At the ML-r2SCAN+rVV10 level, Gd2CrNiTe8 [P312] shows a ΔEf with SOC of -0.8 eV per atom.
At the ML-r²SCAN level, Ca4Ti2Ge8Pt15Rh3 [P-4m2] shows a predicted electronic band gap Eg with SOC included of 0.0 eV.
At the ML-r2SCAN shifted to the HSE06 gap level, Gd2(CN2)NCl [Cmmm] shows a direct absorption coefficient at 589 nm of 0 per μm.
At the ML-r²SCAN level, a neutral O vacancy in Ag6VO4(SO4) [I41/amd] shows a change in total supercell magnetisation on introducing a vacancy of 0.00 μ_B.
At the ML-HSE level, Ga3AgAs2Se2 [C2] shows a predicted direct band gap with SOC of 0.9 eV.
At the ML-r2SCAN+rVV10 level, Sr6TeSe2S3 [C2/m] (temperature: 300 K) shows a median vg (heat carriers) of 2.2 km/s.
At the ML-r2SCAN+rVV10 level, C6H4Br2B2NiS [Pmma] shows a first-moment Debye temperature of 1654 K.
At the ML-r²SCAN level, KSb2AgSr4 [Cmc2_1] shows a high-frequency edge of the phonon DOS of 158 1/cm.
At the ML-r2SCAN+rVV10 with HSE06 band edges level, Te on S's site in Mg5TeS4 [I-4m2] (in the growth that favours it most) (remark: further charges may be stable) shows an E_form at the VBM (q = 0) of 0.1 eV.
According to ML-r²SCAN, Ca3BN3 [P6_3/mmc] has an effective mass of the electron polaron of 0.5 m_e.
At the ML-r²SCAN level, Ti3ZnO7 [P321] shows a zero-point energy of 70 meV atom⁻¹.
At the ML-r2SCAN+U level, Sc2LaO5 [Pbam] (temperature: 300 K) shows a median vg (heat carriers) of 3.3 km/s.